compound	symmetry	theory	magnetic moment [μB/atom]
HfZn<sub>3</sub>Cu<sub>2</sub>Ni<sub>2</sub>	P6<sub>3</sub>/mmc, no. 194	ML-HSE06	0.000